Properties predicted by machine learning for possibly hypothetical materials (not first-principles results).

We ran ML-r2SCAN+rVV10 shifted to the HSE06 gap on TlSbSe2 (space group P21/m) and found that its absorption coefficient at 589 nm from direct transitions is 27 per μm.